Approximate values from a learned model for real and hypothetical materials (not first-principles results)

Cu(001) on ZrO2(100) (polar orthorhombic hafnia structure) / ML-r²SCAN+rVV10 with HSE06 band edges / electron barrier 1.33 eV
SrZnGa₂S₅ [R3̄c] / ML-DFT-r2SCAN / electronic permittivity by r2SCAN 5.05
Na2SeO4 [Fddd] / ML-HSE06, on the structure from r²SCAN / electronic permittivity in HSE06 2.32
SrRhF₆(11̄0) surface [P1̄], from the bulk band edges / ML-DFT-r2SCAN / ionization potential 8.00 eV
ErCoIr [Imma] / ML-DFT-r2SCAN / bulk modulus 166 GPa
LaRh2Si2 [I4/mmm] / ML-DFT-HSE06 / predicted band gap 0.00 eV
ScSe(100)/AlF₃(011̄2) / ML-r²SCAN+rVV10 (remark: this method failed a lab check) / work of separation 0.54 J/m²
Ag₃NpPu₂S₆ [C2/m] / ML-DFT-HSE06 / predicted band gap 1.75 eV